Learned estimates of DFT results for possibly hypothetical materials

ML-r²SCAN run on RbAs4O6BF4(100) surface (F-43m, cubic), from the bulk band edges finished: electron affinity = 1.99 eV
ML-r²SCAN run on In12ScY3 (P4/mmm, tetragonal) finished: mean sound speed = 2.15 km/s
ML-r²SCAN run on NiIr2Ti6 (P-3m1, trigonal) finished: width of hyperbolic range = 0.000 eV
ML-r²SCAN run on Al3Ru3HfSc2 (Amm2, orthorhombic) finished: lowest plasma frequency = 2.34 eV